Source of all values: a machine-learned model estimating the named method's output, not calculations or measurements. Some random noise has been added.

The estimated HSE06 number for the defect-pair binding energy of the Ge-on-Si substitution immediately neighbouring Zn on a host lattice site in Si (remark: all defects neutral) is 0.42 eV.
Applied to one Te atom in place of a host O atom directly beside Y on the Hf sublattice in polar orthorhombic HfO2, estimated HSE06 gives the neutral-pair binding energy as 1.2 eV.
Within the estimated r2SCAN approximation, the relaxed adhesion energy (work per area to split the interface, minimized over which surface keeps the impurity) for the Au(111)/RuO2(100) (rutile structure) boundary decorated with an amount of Cr equivalent to 0.15 ML (remark: not checked against measurements) takes the value 0.66 J/m2.
With exchange and correlation described by estimated r2SCAN, the segregation energy (minimum dopant energy over interface sites minus its energy within the semiconductor) for Se on a host lattice site at the Hf (hcp)/Si(110) interface (remark: an idealized interface) is -2.79 eV.
Q: What is the estimated HSE06 neutral-pair binding energy (positive when the pair is more stable than its separate neutral parts) for one Pd atom in place of a host Si atom directly beside a vacant lattice site in Si (Fd-3m)? A: about 2.6 eV.
For reference, the estimated r2SCAN relaxed adhesion energy (work per area to split the interface, minimized over which surface keeps the impurity) for an interface holding Cr at 1/4 monolayer coverage between Al(111) and Hf-ended aluminium diboride-type HfB2(0001) (remark: not checked against measurements) is about 3.31 J/m2.
For a single Sc interstitial directly beside Cu at an interstitial site in C (Fd-3m), the pair stabilization energy (energy saved by combining two neutral defects into a neutral complex) expected from estimated HSE06 is 4.7 eV.
Modelling CuZn(110) bonded to Ni2Si(210) (Co2Si structure) with O at 9.7 atoms per nm² in between (remark: not checked against measurements) with estimated r2SCAN, one finds that the work of adhesion (energy per area to part the interface into relaxed surfaces, leaving the impurity where the energy is lower) is 1.4 J/m2.
The relaxed film-substrate work of separation obtained with estimated r2SCAN for a film of Cu(001) on Ta-ended aluminium diboride-type TaB2(0001) with a sheet density of 1.1e15 B atoms per cm² at the interface (remark: not checked against measurements) is about 3.95 J/m².
The solute segregation energy (energy with the dopant at its preferred interface site less that with it in the semiconductor) that estimated r2SCAN assigns to one Pt atom in an interstitial position at the interface of MoAl5 on Si(111) (remark: an idealized interface) is -2.3 eV.
The entry for C substituting for Se adjacent to an interstitial Ta atom in WSe2 (P63/mmc) (remark: all defects neutral) records the estimated HSE06 pair binding energy as about 3.1 eV.
The binding energy (drop in energy from two distant neutral defects to one neutral pair) obtained with estimated HSE06 for the As_O substitutional defect immediately neighbouring Ca on the Zn sublattice in ZnO is -0.5 eV.
The interfacial dopant segregation energy for S occupying one Ge site at the interface of Ge(110) with an overlayer of MoSi2 (remark: an idealized interface), according to estimated r2SCAN, is -2.85 eV.
Estimated work of separation for the Pd(111)/α-MoB-type MoB(112) stack with 3.5 Si atoms per square nanometre between the layers (remark: this method has passed no lab check, and failed one on pairs that react) (estimated r2SCAN+rVV10): about 3.3 J/m2.
As for interstitial Pt directly beside a single Ag interstitial in SiGe, ordered as zinc blende (the real alloy is random), the neutral-pair binding energy with estimated HSE06 comes out at 0.78 eV.
